Values estimated by a neural network.

Crystal & Method & Remark & Valence offset (film less substrate) [eV] \\
\hline
TiF4(001) (I4/mmm) with a cubic GaP(110) overlayer & ML-r²SCAN+rVV10 with HSE06 band edges & - & 4.40 \\
P63/mmc MoTe2(0001) on P-62m CaAgAs(10-10) & ML-r²SCAN+rVV10 with HSE06 band edges & - & -1.18 \\
orthorhombic PdF4(010) with a cubic BaZrO3(110) overlayer & ML-r²SCAN+rVV10 with HSE06 band edges & - & 1.08 \\
cubic GaP(110) with an orthorhombic perovskite NaMgF3(010) overlayer & ML-r²SCAN+rVV10 with HSE06 band edges & - & -5.26 \\
rhombohedral MgPdF6(01-12) with a tetragonal Bi2O2Te(112) overlayer & ML-r²SCAN+rVV10 with HSE06 band edges & - & 3.48 \\
trigonal TiS2(0001) with an orthorhombic ZnGeN2(100) overlayer & ML-r²SCAN+rVV10 with HSE06 band edges & - & -1.09 \\
hexagonal AlN(11-20) with an orthorhombic LaYO3(001) overlayer & ML-r²SCAN+rVV10 with HSE06 band edges & - & -0.77 \\
I-42d AgGaSe2(110) on Pnma GeS(100) & ML-r²SCAN+rVV10 with HSE06 band edges & - & -0.54 \\
orthorhombic CdP2(010) with a rhombohedral BaSnF6(01-12) overlayer & ML-r²SCAN+rVV10 with HSE06 band edges & - & -6.06 \\
monoclinic Al2O3(100) with a cubic Rb2TeCl6(111) overlayer & ML-r²SCAN+rVV10 with HSE06 band edges & - & 0.80 \\
cubic BaO(100) with a chalcopyrite MgGeP2(110) overlayer & ML-r²SCAN+rVV10 with HSE06 band edges & - & 0.85 \\
hexagonal WS2(0001) with a cubic PrN(100) overlayer & ML-r²SCAN+rVV10 with HSE06 band edges & 4f levels left out & 0.85 \\
B1 NaH(100) with a hexagonal GdInO3(10-10) overlayer & ML-r²SCAN+rVV10 with HSE06 band edges & 4f levels left out & -0.70 \\
I-42d ZnGeP2(100) on P212121 GeF2(100) & ML-r²SCAN+rVV10 with HSE06 band edges & - & 1.63 \\
tetragonal Na2HgO2(001) with a cubic TlBr(110) overlayer & ML-r²SCAN+rVV10 with HSE06 band edges & - & -0.13 \\
cubic Si(100) with a tetragonal CdSnP2(110) overlayer & ML-r²SCAN+rVV10 with HSE06 band edges & - & -0.24 \\
trigonal BaMg2Sb2(0001) with a rhombohedral BiI3(01-12) overlayer & ML-r²SCAN+rVV10 with HSE06 band edges & - & -1.83 \\
Cc Ga2S3(010) on P63mc CdSe(11-20) & ML-r²SCAN+rVV10 with HSE06 band edges & - & -0.24 \\
Pnma CuSbS2(001) on F-43m InP(100) & ML-r²SCAN+rVV10 with HSE06 band edges & - & -0.33 \\
hexagonal CdSe(10-10) with a cubic CeO2(111) overlayer & ML-r²SCAN+rVV10 with HSE06 band edges & - & -1.86 \\
P63/mmc WSe2(0001) on F-43m CdTe(110) & ML-r²SCAN+rVV10 with HSE06 band edges & - & 0.34 \\
P3121 GaAsO4(0001) on P63/mmc MoS2(0001) & ML-r²SCAN+rVV10 with HSE06 band edges & - & -2.90 \\
tetragonal CuGaS2(110) with a rhombohedral KLaO2(10-14) overlayer & ML-r²SCAN+rVV10 with HSE06 band edges & - & -0.96 \\
trigonal SrZn2P2(0001) with a tetragonal RbAgO(110) overlayer & ML-r²SCAN+rVV10 with HSE06 band edges & - & -1.82 \\
Fddd SrN6(011) on Cmc21 BaZnF4(010) & ML-r²SCAN+rVV10 with HSE06 band edges & - & 2.60 \\
P63mc ZnO(11-20) on Pnma GeS(100) & ML-r²SCAN+rVV10 with HSE06 band edges & - & -1.91 \\
β-SiB3(100) with an orthorhombic InOF(101) overlayer, coincidence cell 2 & ML-r²SCAN+rVV10 with HSE06 band edges & - & -2.38 \\
R3m MoS2(0001) on Fd-3m Si(100), fit 3 & ML-r²SCAN+rVV10 with HSE06 band edges & - & -0.11 \\
cubic RuTe2(110) with a rhombohedral RbDyO2(0001) overlayer, coincidence cell 2 & ML-r²SCAN+rVV10 with HSE06 band edges & 4f levels left out & 0.16 \\
tetragonal AgYTe2(001) with a rhombohedral NaNO3(10-11) overlayer & ML-r²SCAN+rVV10 with HSE06 band edges & - & -3.92 \\
P4/nmm SnO(001) on R-3m MgCN2(01-12) & ML-r²SCAN+rVV10 with HSE06 band edges & - & 1.69 \\
orthorhombic Ba2ZnSb2(010) with a tetragonal CaO2(001) overlayer & ML-r²SCAN+rVV10 with HSE06 band edges & - & -2.91 \\